Machine-learning estimates, not calculations

* baddeleyite-type hafnia, pair made of a Li interstitial defect and a F interstitial defect: surrogate hybrid DFT (HSE06) complex binding energy for (F$_{i}$-Li$_{i}$)$^{0}$ from F$_{i}^{-}$ + Li$_{i}^{+}$ (energy released on pairing) 0.67 eV